Approximate values from a learned model for materials that may not exist (not simulated directly)

## Ca2PbRuO6 (space group R-3, No. 148), neutral point defect V(O)
ML-r2SCAN results
M_tot(with vacancy) − M_tot(pristine): 0.005 μ_B

## Ca3MnTa2O9 (space group C2, No. 5)
ML-r²SCAN shifted to the HSE06 gap results
α_dir(589 nm): 0.0 per μm

## TaBe (space group Cmcm, No. 63)
ML-r2SCAN results
net magnetic moment μ: 0.000 μ_B/atom

## CSnO4 (space group P21/c)
ML-r2SCAN results
Young's modulus (Y): 152 GPa

## NaYAs2O7 (space group Imm2)
ML-r²SCAN shifted to the HSE06 gap results
index of refraction for c-polarized light (589 nm): 1.70

## Ca5VP4 (space group R-3m, No. 166)
ML-r²SCAN + SOC results
spin-splitting coefficient α_VB: 0.0000 eV Å

## K4Li2BiP (space group C2/c, No. 15)
ML-r²SCAN shifted to the HSE06 gap results
α_dir(589 nm): 11.0 per μm

## Ba2Be3Sb2O2 (space group I4/mmm, No. 139)
ML-r2SCAN results
elastic modulus c66: 69.2 GPa

## Sc2Ti2N3 (space group I4/mmm)
ML-r²SCAN+rVV10 results
imaginary dielectric function ε_2 (interband only) at 1.5 eV: 16.0

## Ho2O(TeO3)2 (space group P42/ncm, No. 138)
ML-r²SCAN shifted to the HSE06 gap results
optical absorption edge at 1 μm⁻¹ (direct transitions only): 4.25 eV

## WCrP2 (space group C2, No. 5)
ML-r2SCAN results
elastic modulus c12: 88 GPa

## Ba12Ge6S (space group R-3, No. 148)
ML-r²SCAN+rVV10 results
cohesive energy: 3.61 eV/atom